crystal & functional & remark & result \\
\hline
GaAs$_{1-x}$Sb$_x$ (x = 0.8125)/GaSb, coherently strained to (001)-oriented Al$_{0.4375}$Ga$_{0.5625}$Sb & ML-HSE06 + SOC & this method failed a lab check & conduction band lineup (GaSb measured from GaAs$_{0.1875}$Sb$_{0.8125}$) 0.24 eV \\
In$_x$Ga$_{1-x}$As (x = 0.4375)/In$_{0.25}$Al$_{0.75}$As$_{0.75}$Sb$_{0.25}$, coherently strained to (001)-oriented In$_{0.25}$Al$_{0.75}$As & ML-HSE06 + SOC & this method failed a lab check & conduction band lineup (In$_{0.25}$Al$_{0.75}$As$_{0.75}$Sb$_{0.25}$ measured from In$_{0.4375}$Ga$_{0.5625}$As) 0.77 eV \\
Si0.84375Ge0.15625/Si0.5625Ge0.4375 on Si0.25Ge0.75(001) & ML-HSE06 + SOC & this method failed a lab check & conduction band lineup (Si$_{0.5625}$Ge$_{0.4375}$ measured from Si$_{0.84375}$Ge$_{0.15625}$) 0.26 eV \\
MgTe/Cd$_{0.875}$Mg$_{0.125}$Se$_{0.25}$Te$_{0.75}$, coherently strained to (001)-oriented CdTe & ML-HSE06 + SOC & this method failed a lab check & conduction band lineup (Cd$_{0.875}$Mg$_{0.125}$Se$_{0.25}$Te$_{0.75}$ measured from MgTe) -1.18 eV \\
AlAs$_{0.25}$P$_{0.4375}$Sb$_{0.3125}$/Si, coherently strained to (001)-oriented Si$_{0.96}$Ge$_{0.04}$ & ML-HSE06 + SOC & this method failed a lab check & conduction band lineup (Si measured from AlAs$_{0.25}$P$_{0.4375}$Sb$_{0.3125}$) -0.07 eV \\
Al$_{0.5}$Ga$_{0.5}$As$_{0.9375}$P$_{0.0625}$/GaAs$_{1-x}$Sb$_x$ (x = 0.25), coherently strained to (001)-oriented InP & ML-HSE06 + SOC & this method failed a lab check & conduction band lineup (GaAs$_{0.75}$Sb$_{0.25}$ measured from Al$_{0.5}$Ga$_{0.5}$As$_{0.9375}$P$_{0.0625}$) -0.43 eV \\
Al$_x$Ga$_{1-x}$As (x = 0.25)/Si, coherently strained to (110)-oriented GaAs & ML-HSE06 + SOC & this method failed a lab check & conduction band lineup (Si measured from Al$_{0.25}$Ga$_{0.75}$As) -0.56 eV \\
In0.375Ga0.625As/InP on GaAs(110) & ML-HSE06 + SOC & this method failed a lab check & conduction band lineup (InP measured from In$_{0.375}$Ga$_{0.625}$As) 0.15 eV \\
In$_{0.5625}$Al$_{0.4375}$As$_{0.0625}$P$_{0.9375}$/GaP$_{1-x}$Sb$_x$ (x = 0.5), coherently strained to (110)-oriented GaAs$_{0.875}$P$_{0.125}$ & ML-HSE06 + SOC & this method failed a lab check & conduction band lineup (GaP$_{0.5}$Sb$_{0.5}$ measured from In$_{0.5625}$Al$_{0.4375}$As$_{0.0625}$P$_{0.9375}$) 0.10 eV \\
AlAs0.5P0.5/Si0.90625Sn0.09375 on Ge(001) & ML-HSE06 + SOC & this method failed a lab check & conduction band lineup (Si$_{0.90625}$Sn$_{0.09375}$ measured from AlAs$_{0.5}$P$_{0.5}$) -0.23 eV \\
In$_{0.5625}$Al$_{0.3125}$Ga$_{0.125}$As/In$_{0.1875}$Al$_{0.8125}$As$_{0.6875}$Sb$_{0.3125}$, coherently strained to (001)-oriented ZnTe & ML-HSE06 + SOC & this method failed a lab check & conduction band lineup (In$_{0.1875}$Al$_{0.8125}$As$_{0.6875}$Sb$_{0.3125}$ measured from In$_{0.5625}$Al$_{0.3125}$Ga$_{0.125}$As) 0.71 eV \\
In$_{0.375}$Ga$_{0.625}$P$_{0.5}$Sb$_{0.5}$/In$_{0.5625}$Al$_{0.3125}$Ga$_{0.125}$P, coherently strained to (001)-oriented GaAs & ML-HSE06 + SOC & this method failed a lab check & conduction band lineup (In$_{0.5625}$Al$_{0.3125}$Ga$_{0.125}$P measured from In$_{0.375}$Ga$_{0.625}$P$_{0.5}$Sb$_{0.5}$) 0.15 eV \\
In$_{0.5625}$Al$_{0.0625}$Ga$_{0.375}$As/GaAs$_{1-x}$Sb$_x$ (x = 0.4375), coherently strained to (001)-oriented InAs & ML-HSE06 + SOC & this method failed a lab check & conduction band lineup (GaAs$_{0.5625}$Sb$_{0.4375}$ measured from In$_{0.5625}$Al$_{0.0625}$Ga$_{0.375}$As) 0.29 eV \\
In$_x$Al$_{1-x}$As (x = 0.5)/AlAs$_{1-x}$P$_x$ (x = 0.6875), coherently strained to (110)-oriented InAs & ML-HSE06 + SOC & this method failed a lab check & conduction band lineup (AlAs$_{0.3125}$P$_{0.6875}$ measured from In$_{0.5}$Al$_{0.5}$As) 0.04 eV \\
AlAs$_{1-x}$Sb$_x$ (x = 0.25)/GaAs$_{1-x}$P$_x$ (x = 0.4375), coherently strained to (001)-oriented InP & ML-HSE06 + SOC & this method failed a lab check & conduction band lineup (GaAs$_{0.5625}$P$_{0.4375}$ measured from AlAs$_{0.75}$Sb$_{0.25}$) -0.24 eV \\
GaP$_{1-x}$Sb$_x$ (x = 0.5625)/GaAs$_{1-x}$P$_x$ (x = 0.375), coherently strained to (110)-oriented Si$_{0.5}$Ge$_{0.5}$ & ML-HSE06 + SOC & this method failed a lab check & conduction band lineup (GaAs$_{0.625}$P$_{0.375}$ measured from GaP$_{0.4375}$Sb$_{0.5625}$) 0.29 eV \\
GaAs/Hg$_x$Zn$_{1-x}$Se (x = 0.3125), coherently strained to (001)-oriented Al$_{0.5}$Ga$_{0.5}$P & ML-HSE06 + SOC & this method failed a lab check & conduction band lineup (Hg$_{0.3125}$Zn$_{0.6875}$Se measured from GaAs) -0.65 eV \\
Si$_{1-x}$Ge$_x$ (x = 0.875)/Ge, coherently strained to (001)-oriented GaAs & ML-HSE06 + SOC & this method failed a lab check & conduction band lineup (Ge measured from Si$_{0.125}$Ge$_{0.875}$) -0.02 eV \\
In$_{0.5625}$Al$_{0.25}$Ga$_{0.1875}$As/AlSb, coherently strained to (001)-oriented InP & ML-HSE06 + SOC & this method failed a lab check & conduction band lineup (AlSb measured from In$_{0.5625}$Al$_{0.25}$Ga$_{0.1875}$As) 0.66 eV \\
AlAs$_{1-x}$P$_x$ (x = 0.625)/ZnS$_{1-x}$Te$_x$ (x = 0.6875), coherently strained to (001)-oriented InP & ML-HSE06 + SOC & this method failed a lab check & conduction band lineup (ZnS$_{0.3125}$Te$_{0.6875}$ measured from AlAs$_{0.375}$P$_{0.625}$) 0.46 eV \\
Ge/ZnS$_{1-x}$Se$_x$ (x = 0.9375), coherently strained to (001)-oriented GaAs & ML-HSE06 + SOC & this method failed a lab check & conduction band lineup (ZnS$_{0.0625}$Se$_{0.9375}$ measured from Ge) 0.08 eV \\
In$_{0.375}$Al$_{0.3125}$Ga$_{0.3125}$Sb/GaSb, coherently strained to (001)-oriented InP & ML-HSE06 + SOC & this method failed a lab check & conduction band lineup (GaSb measured from In$_{0.375}$Al$_{0.3125}$Ga$_{0.3125}$Sb) 0.08 eV \\
In0.8125Al0.1875As/In0.1875Al0.8125As0.25Sb0.75 on InP(110) & ML-HSE06 + SOC & this method failed a lab check & conduction band lineup (In$_{0.1875}$Al$_{0.8125}$As$_{0.25}$Sb$_{0.75}$ measured from In$_{0.8125}$Al$_{0.1875}$As) 0.63 eV \\
In$_{0.5}$Al$_{0.5}$As$_{0.8125}$Sb$_{0.1875}$/Hg$_{0.3125}$Mg$_{0.6875}$S$_{0.5}$Te$_{0.5}$, coherently strained to (001)-oriented In$_{0.5}$Al$_{0.5}$As & ML-HSE06 + SOC & this method failed a lab check & conduction band lineup (Hg$_{0.3125}$Mg$_{0.6875}$S$_{0.5}$Te$_{0.5}$ measured from In$_{0.5}$Al$_{0.5}$As$_{0.8125}$Sb$_{0.1875}$) -0.13 eV \\
GaAs0.4375P0.5625/In0.25Ga0.75P on In0.3125Ga0.6875As(110) & ML-HSE06 + SOC & this method failed a lab check & conduction band lineup (In$_{0.25}$Ga$_{0.75}$P measured from GaAs$_{0.4375}$P$_{0.5625}$) 0.07 eV \\
In0.375Al0.625P0.9375Sb0.0625/ZnSe0.6875Te0.3125 on Ge(110) & ML-HSE06 + SOC & this method failed a lab check & conduction band lineup (ZnSe$_{0.6875}$Te$_{0.3125}$ measured from In$_{0.375}$Al$_{0.625}$P$_{0.9375}$Sb$_{0.0625}$) 0.09 eV \\
GaAs0.8125P0.1875/MgS0.5625Te0.4375 on GaP0.6875Sb0.3125(001) & ML-HSE06 + SOC & this method failed a lab check & conduction band lineup (MgS$_{0.5625}$Te$_{0.4375}$ measured from GaAs$_{0.8125}$P$_{0.1875}$) 0.37 eV \\
GaAs$_{1-x}$Sb$_x$ (x = 0.75)/In$_{0.1875}$Al$_{0.25}$Ga$_{0.5625}$As$_{0.3125}$Sb$_{0.6875}$, coherently strained to (001)-oriented InAs & ML-HSE06 + SOC & this method failed a lab check & conduction band lineup (In$_{0.1875}$Al$_{0.25}$Ga$_{0.5625}$As$_{0.3125}$Sb$_{0.6875}$ measured from GaAs$_{0.25}$Sb$_{0.75}$) 0.17 eV \\
GaAs$_{1-x}$Sb$_x$ (x = 0.0625)/In$_{0.125}$Ga$_{0.875}$P$_{0.875}$Sb$_{0.125}$, coherently strained to (110)-oriented GaAs & ML-HSE06 + SOC & this method failed a lab check & conduction band lineup (In$_{0.125}$Ga$_{0.875}$P$_{0.875}$Sb$_{0.125}$ measured from GaAs$_{0.9375}$Sb$_{0.0625}$) 0.28 eV \\
In$_x$Ga$_{1-x}$As (x = 0.75)/AlAs$_{1-x}$P$_x$ (x = 0.5), coherently strained to (001)-oriented In$_{0.0625}$Ga$_{0.9375}$As & ML-HSE06 + SOC & this method failed a lab check & conduction band lineup (AlAs$_{0.5}$P$_{0.5}$ measured from In$_{0.75}$Ga$_{0.25}$As) 0.45 eV \\
In$_x$Al$_{1-x}$As (x = 0.6875)/Al$_x$Ga$_{1-x}$As (x = 0.5), coherently strained to (001)-oriented GaAs & ML-HSE06 + SOC & this method failed a lab check & conduction band lineup (Al$_{0.5}$Ga$_{0.5}$As measured from In$_{0.6875}$Al$_{0.3125}$As) 0.55 eV \\
MgS$_{1-x}$Te$_x$ (x = 0.25)/InAs, coherently strained to (001)-oriented InP & ML-HSE06 + SOC & this method failed a lab check & conduction band lineup (InAs measured from MgS$_{0.75}$Te$_{0.25}$) -1.37 eV \\